Machine-learning estimates, not calculations

crystal; symmetry; case; functional; energy released by the reaction I_O(+1) + Mn_Hf(-1) → I_O–Mn_Hf(0) [eV]
monoclinic HfO2; P21/c; complex of an I_O substitution and a Mn_Hf substitution; surrogate HSE06; 1.7